Predictions of a model fitted to DFT (not calculations):

Crystal  Symmetry  Theory  Average interband contribution to Im(ε) in the 800–2500 nm range
Pt$_3$Ru$_{12}$Pd  No. 3  ML-DFT (r2SCAN)  98.4
Ni$_5$VSi$_2$  No. 166  ML-DFT (r2SCAN)  39.2
Ru$_2$SnNb$_6$RbS$_{10}$  No. 147  ML-r²SCAN+rVV10  8.1
PdCo$_3$Al$_2$Zr$_8$  No. 166  ML-DFT (r2SCAN)  46.3